{"formula": "stack of two CrO3 monolayers", "xc": "ML-r2SCAN+rVV10", "remark": "this method failed a lab check", "work of separation [J/m²]": 0.283}
{"formula": "phosphorus (P)", "sg": "R-3m", "case": "single niobium impurity atom", "xc": "ML-r2SCAN+rVV10", "heat of solution from its element [eV]": 0.29}
{"formula": "Al8Zn7CdIn8Te8Se24", "sg": "P-1", "xc": "ML-r2SCAN and r2SCAN+rVV10", "electronic permittivity": 6.69}
{"formula": "Ba2Pd2Al", "sg": "C2/c", "xc": "ML-r²SCAN", "remark": "without LO-TO splitting", "highest zone-center phonon frequency [cm-1]": 248}